Crystal & Space group & Method & Result \\
\hline
Nb2Ir3Ni & R-3m & ML-DFT-r2SCAN & interband contribution to ε_2 at 1.25 eV 49.3 \\
Fe3ScP2 & C2/m & ML-DFT-r2SCAN & ε_2 at 633 nm 20.9 \\
H18C20N2O7F2 & C2/c & ML-r2SCAN+rVV10 & energy separation to the next conduction band 0.02 eV \\
NiSrN3 & C2/m & ML-DFT-r2SCAN & polaron-renormalized hole effective mass 4.3 m_e \\
In5Mg3As2PSe9 & Pmm2 & ML-DFT-r2SCAN & maximum energy harvesting figure of merit 0.60 GPa \\
C5H5BF4NaBrO & Pbcm & ML-r2SCAN with spin–orbit coupling & magnitude of the valence-band spin splitting 0.00 meV \\
In4Pt2Zr5 & Pbam & ML-DFT-r2SCAN & N(E_F) with SOC 0.444 per eV per atom \\
TaSc2Zr16AsC2N14 & Pmm2 & ML-DFT-r2SCAN & modulus of elasticity in tension 368 GPa \\
Ba4AgIn5 & C2/c & ML-DFT-r2SCAN & elastic constant C12 20 GPa \\
In3Te11Ru3Au3 & Pccm & ML-DFT-r2SCAN & bandgap (r2SCAN, SOC not included) 0.30 eV \\
Nb5Zr2Sb & I4/mmm & ML-DFT-r2SCAN & T_Debye 279 K \\
Ni2O & Fd-3m & ML-DFT-r2SCAN & modulus of elasticity in tension 94 GPa \\
RhInAsO6 & P-31c & ML-DFT-r2SCAN & elastic constant C11 345 GPa \\
GaNbO4 & P2/c & ML-r2SCAN with spin–orbit coupling & valence-band spin-splitting coefficient α 0.0000 eV Å \\
Zn3LaP3 & Pnma & ML-r2SCAN shifted to the HSE06 gap & n_∞ 3.56 \\
Pu2Na6O7 & P-1 & ML-DFT-r2SCAN & energy separation to the next valence band of the same spin 0.036 eV \\